ML-DFT-HSE06 gives In2NaO4Rb (space group Pmmm, orthorhombic) (remark: without LO-TO splitting) a highest zone-center phonon of 572 cm-1.

ML-DFT-r2SCAN predicts that V3AuC2 (space group P2/m) (remark: without LO-TO splitting) has a highest zone-center phonon of 728 cm-1.

ML-DFT-HSE06 predicts that Tb2O2S (space group P-3m1) (remark: without LO-TO splitting) has a highest zone-center phonon of 468 cm-1.

ML-DFT-r2SCAN gives Sr2CaO3 (space group P-3m1) (remark: without LO-TO splitting) a highest zone-center phonon of 474 cm-1.

ML-DFT-r2SCAN predicts that BaHf4O9 (space group P321) (remark: without LO-TO splitting) has a highest zone-center phonon of 782 cm-1.

ML-DFT-r2SCAN predicts that Ga7Sn8WF40 (space group P-1) (remark: without LO-TO splitting) has a highest zone-center phonon of 611 cm-1.

ML-DFT-r2SCAN gives CrIn6O12 (space group R-3, rhombohedral) (remark: without LO-TO splitting) a highest zone-center phonon of 736 cm-1.

ML-DFT-r2SCAN gives Dy18O43PbW3Zr3 (space group Fdd2, orthorhombic) (remark: without LO-TO splitting) a highest zone-center phonon of 808 cm-1.

ML-r2SCAN+rVV10 predicts that C9GeSi8 (space group P3m1, trigonal) (remark: without LO-TO splitting) has a highest zone-center phonon of 939 cm-1.

ML-r2SCAN+rVV10 gives C30H40N2O2S4 (space group P-1, triclinic) (remark: without LO-TO splitting) a highest zone-center phonon of 3215 cm-1.

ML-DFT-r2SCAN predicts that MoPt2 (space group Pnma) (remark: without LO-TO splitting) has a highest zone-center phonon of 212 cm-1.

ML-DFT-r2SCAN gives Heusler Pd2SnZr (remark: without LO-TO splitting) a highest zone-center phonon of 162 cm-1.

ML-DFT-r2SCAN predicts that Cu2Pt3O8 (space group P-4m2) (remark: without LO-TO splitting) has a highest zone-center phonon of 675 cm-1.

ML-DFT-r2SCAN gives As3CsMg4 (space group P4/mmm, tetragonal) (remark: without LO-TO splitting) a highest zone-center phonon of 320 cm-1.

ML-DFT-r2SCAN gives NaNbPt2 (space group P63/mmc) (remark: without LO-TO splitting) a highest zone-center phonon of 229 cm-1.

ML-DFT-r2SCAN gives Ca3MoO5 (space group C2/c) (remark: without LO-TO splitting) a highest zone-center phonon of 682 cm-1.